Machine-learning estimates, not calculations

When a pair made of Ag at the Si position and vanadium at the Si position in 4H-silicon carbide is calculated with ML-predicted HSE (remark: shallow levels aren't counted), the ε(0/-1) − E<sub>v</sub> is 1.14 eV. We ran surrogate HSE on interstitial Se (Se<sub>i</sub>) diffusion in monoclinic zirconia (P2<sub>1</sub>/c) (q = +6) and found that its migration barrier is 2.65 eV. When the (Al<sub>Si</sub>–Sr<sub>Si</sub>) defect complex in alpha-quartz silica (P3<sub>2</sub>21) is calculated with estimated HSE, the E<sub>b</sub> (positive = bound) for Al<sub>Si</sub><sup>0</sup> + Sr<sub>Si</sub><sup>+2</sup> -> (Al<sub>Si</sub>–Sr<sub>Si</sub>)<sup>+2</sup> is 1.56 eV. When Mn migration by the interstitial mechanism in HfO2 (P21/c) (monoclinic, charge +1) is calculated with ML-predicted r²SCAN, the migration barrier is 2.91 eV. We ran ML-predicted HSE on the (Ta<sub>Ga</sub>–Zn<sub>Ga</sub>) defect complex in GaAs (gallium arsenide) and found that its E<sub>b</sub> (positive = bound) for Ta<sub>Ga</sub><sup>+1</sup> + Zn<sub>Ga</sub><sup>-1</sup> -> (Ta<sub>Ga</sub>–Zn<sub>Ga</sub>)<sup>0</sup> is 0.33 eV. We ran estimated HSE on the (F<sub>i</sub>–Na<sub>i</sub>) defect complex in AlAs (aluminum arsenide) and found that its E<sub>b</sub> (positive = bound) for F<sub>i</sub><sup>+1</sup> + Na<sub>i</sub><sup>+1</sup> -> (F<sub>i</sub>–Na<sub>i</sub>)<sup>+2</sup> is -0.12 eV. We ran surrogate HSE on the (Cd<sub>B</sub>–Ge<sub>B</sub>) defect complex in hexagonal boron nitride and found that its E<sub>b</sub> (positive = bound) for Cd<sub>B</sub><sup>-1</sup> + Ge<sub>B</sub><sup>-1</sup> -> (Cd<sub>B</sub>–Ge<sub>B</sub>)<sup>-2</sup> is -0.32 eV. When diffusion of the Ga<sub>Si</sub>-Vac<sub>Si</sub> complex in Si (silicon) (q = -2) is calculated with ML-HSE, the migration barrier is 1.44 eV.